Surrogate-model predictions

ML-predicted r2SCAN+rVV10 run on Fd-3m Pd13Te3(111) on Cmcm SrSn(010) finished: work of separation = 2.15 J/m²
ML-predicted r2SCAN+rVV10 run on TiAl3 (101) (I4/mmm) deposited on LuPd (100) (Pm-3m) finished: work of separation = 3.39 J/m²
ML-predicted r2SCAN+rVV10 run on SrSnO3 (001) (orthorhombic perovskite type)–Nb (110) interface (remark: this method failed a lab check: a work of adhesion's change between two substrates) finished: work of separation = 3.94 J/m²
ML-predicted r2SCAN+rVV10 run on Fm-3m HfB12(100) on P-421m AgYTe2(001) (remark: this method failed a lab check: work of separation) finished: work of separation = 1.38 J/m²